Formula, Symmetry, Method, Predicted Eg [eV]
SrCa6In2SiS12, "P1, No. 1", ML-hybrid DFT (HSE06), 3.5
Li5In2SbO2S6, "P2, No. 3", ML-G0W0 with spin-orbit coupling, 3.2
CdBe3Te4, P-43m, ML-G0W0 with spin-orbit coupling, 2.9
Ba3B2S3O15, "Fddd, No. 70", ML-hybrid DFT (HSE06), 7.7